# Surrogate-model predictions for materials that may not exist (not calculations)

With ML-r²SCAN+rVV10, we obtain for Zr3O7 (space group Pmmn) an estimated band gap of 2.34 eV. Calculations on K5Rb2Pu2HgPS7 (space group P-1) with ML-r²SCAN+rVV10 yield an estimated band gap of 0.58 eV.